Estimates for ideal, clean interfaces

Pd(111)/NiGe(111) interface
functional: ML-estimated r²SCAN+rVV10
remark: this method has passed no lab check, and failed one on pairs that react
interfacial work of separation: 3.8 J/m²

WC(10-10)/Pt5Se4(001)
functional: ML-estimated r²SCAN+rVV10
interfacial work of separation: 1.72 J/m²

Ta5Si3(101)/YH2(110)
functional: ML-estimated r²SCAN+rVV10
interfacial work of separation: 2.65 J/m²

WSe2(0001)/ilmenite-type CaSnO3(10-14)
functional: ML-estimated r²SCAN+rVV10
interfacial work of separation: 0.38 J/m²